{"formula": "Pt2Ag3Zn4", "sg": "#12", "xc": "ML-DFT (r2SCAN)", "atomization energy per atom [eV/atom]": 3.1}
{"formula": "Cu2Au3Ge", "sg": "#123", "xc": "ML-DFT (r2SCAN)", "atomization energy per atom [eV/atom]": 3.6}
{"formula": "La2CeNb12Co4B8", "sg": "P-4m2", "xc": "ML-DFT (r2SCAN)", "atomization energy per atom [eV/atom]": 6.3}
{"formula": "Ca2HfRh4In", "sg": "#139", "xc": "ML-DFT (r2SCAN)", "atomization energy per atom [eV/atom]": 5.0}
{"formula": "Nb2AgPt2Se8", "sg": "#191", "xc": "ML-r2SCAN+rVV10", "atomization energy per atom [eV/atom]": 4.5}
{"formula": "Mo2AsS2", "sg": "#11", "xc": "ML-DFT (r2SCAN)", "atomization energy per atom [eV/atom]": 4.7}
{"formula": "BPBrCl5O", "sg": "C2", "xc": "ML-r2SCAN+rVV10", "atomization energy per atom [eV/atom]": 3.4}
{"formula": "NbNS", "sg": "#166", "xc": "ML-r2SCAN+rVV10", "atomization energy per atom [eV/atom]": 6.0}
{"formula": "FCu4Hf", "sg": "Cmce", "xc": "ML-DFT (r2SCAN)", "atomization energy per atom [eV/atom]": 4.6}
{"formula": "YTaO4", "sg": "#15", "xc": "ML-r2SCAN+rVV10", "atomization energy per atom [eV/atom]": 7.6}
{"formula": "ordered Ta0.5Nb0.5N", "sg": "#194", "xc": "ML-DFT (r2SCAN)", "atomization energy per atom [eV/atom]": 7.3}
{"formula": "Na9N2F3", "sg": "Cmcm", "xc": "ML-DFT (r2SCAN)", "atomization energy per atom [eV/atom]": 2.7}
{"formula": "Rb4Mg3Cl10", "sg": "#139", "xc": "ML-r2SCAN+rVV10", "atomization energy per atom [eV/atom]": 3.5}
{"formula": "K2Ni(CO)4", "sg": "#140", "xc": "ML-DFT (r2SCAN)", "atomization energy per atom [eV/atom]": 5.3}
{"formula": "Y18Ta2Te4Se3", "sg": "#1", "xc": "ML-DFT (r2SCAN)", "atomization energy per atom [eV/atom]": 4.8}
{"formula": "TaSiN3", "sg": "#194", "xc": "ML-DFT (r2SCAN)", "atomization energy per atom [eV/atom]": 6.3}
{"formula": "KTi5Sb3", "sg": "#193", "xc": "ML-DFT (r2SCAN)", "atomization energy per atom [eV/atom]": 4.0}
{"formula": "BaIrIn", "sg": "#129", "xc": "ML-DFT (r2SCAN)", "atomization energy per atom [eV/atom]": 4.2}
{"formula": "CaAu4Zr2Al", "sg": "#166", "xc": "ML-DFT (r2SCAN)", "atomization energy per atom [eV/atom]": 4.5}
{"formula": "La2Rh2Mg3", "sg": "#12", "xc": "ML-DFT (r2SCAN)", "atomization energy per atom [eV/atom]": 4.0}
{"formula": "PbCuO3", "sg": "#221", "xc": "ML-DFT (r2SCAN)", "atomization energy per atom [eV/atom]": 3.7}
{"formula": "CuCoRu", "sg": "#46", "xc": "ML-DFT (r2SCAN)", "atomization energy per atom [eV/atom]": 4.8}
{"formula": "Rh4GeZn5", "sg": "P4/mmm", "xc": "ML-DFT (r2SCAN)", "atomization energy per atom [eV/atom]": 3.7}
{"formula": "SrCaLa2", "sg": "P4mm", "xc": "ML-DFT (r2SCAN)", "atomization energy per atom [eV/atom]": 2.8}
{"formula": "CsAgGa2Cl8", "sg": "P-3", "xc": "ML-r2SCAN+rVV10", "atomization energy per atom [eV/atom]": 3.2}
{"formula": "Pr2BC2", "sg": "#12", "xc": "ML-DFT (r2SCAN)", "atomization energy per atom [eV/atom]": 6.3}
{"formula": "Cs6MgCl8", "sg": "Fm-3m", "xc": "ML-r2SCAN+rVV10", "atomization energy per atom [eV/atom]": 3.4}
{"formula": "SrZn(CO3)2", "sg": "#148", "xc": "ML-DFT (r2SCAN)", "atomization energy per atom [eV/atom]": 5.5}
{"formula": "SrLaAlZrO6", "sg": "Pc", "xc": "ML-DFT (r2SCAN)", "atomization energy per atom [eV/atom]": 6.8}
{"formula": "Ra2CaSnRu3O11", "sg": "#123", "xc": "ML-r2SCAN+rVV10", "atomization energy per atom [eV/atom]": 5.3}
{"formula": "InGa2S3", "sg": "#58", "xc": "ML-r2SCAN+rVV10", "atomization energy per atom [eV/atom]": 3.7}
{"formula": "Sn5Bi4", "sg": "#12", "xc": "ML-r2SCAN+rVV10", "atomization energy per atom [eV/atom]": 3.0}